Machine-learning estimates, not calculations

Calculations on the first-neighbour pair formed by one Mn atom in an interstitial position and a single Zr atom replacing Ga in zinc-blende GaP with ML-predicted HSE06 (remark: shallow levels aren't counted) yield a transition level above valence band (+3/+2) of 0.05 eV. With estimated HSE06, we obtain for Ge at a site normally held by Y paired with B occupying one Y site at nearest-neighbour distance in cubic Y2O3 (remark: shallow levels aren't counted) a location of ε(-1/-2) above the valence band edge of 5.05 eV.